A fitted model's guesses for materials that may not exist (not simulated directly).

When amorphous Cu12Se88 is calculated with ML-r²SCAN+rVV10 (remark: a learned potential made the glass), the mass per unit volume is 4.44 g/cc.
We ran ML-r²SCAN+rVV10 on a-In0.79Bi0.21O1.5 (remark: a learned potential made the glass) and found that its mass per unit volume is 7.29 g/cc.
We ran ML-r²SCAN+rVV10 on a-Ag15S19Te66 (remark: a learned potential made the glass) and found that its mass per unit volume is 5.85 g/cc.
When amorphous Mo11Ta5W84 alloy is calculated with ML-DFT (r2SCAN) (remark: a learned potential made the glass), the mass per unit volume is 16.63 g/cc.
When a-Zn0.59Hf0.31Ta0.1O1.46 is calculated with ML-r²SCAN+rVV10 (remark: a learned potential made the glass), the mass per unit volume is 7.44 g/cc.
We ran ML-r²SCAN+rVV10 on a-HfLaOxNy (Hf:La = 78:22, O:N = 81:19) (remark: a learned potential made the glass) and found that its mass per unit volume is 8.82 g/cc.
We ran ML-r²SCAN+rVV10 on a-Ta0.54Ge0.46O2.27 (remark: a learned potential made the glass) and found that its mass per unit volume is 5.90 g/cc.
We ran ML-r²SCAN+rVV10 on a-BOxNy (O:N = 72:28) (remark: a learned potential made the glass) and found that its mass per unit volume is 2.05 g/cc.